Machine-learning estimates for materials that may not exist.

| compound | space group | theory | minimum unscreened plasma energy over polarizations [eV] |
|---|---|---|---|
| Mg2RhZn | Cmcm, no. 63 | ML-DFT (r2SCAN) | 3.71 |
| Ir5Si4 | P-3m1 | ML-DFT (r2SCAN) | 4.73 |
| La2Rh4PdGa3 | P-4m2 | ML-DFT (r2SCAN) | 2.17 |
| NbSe3 | Cmcm, no. 63 | ML-r2SCAN+rVV10 | 1.20 |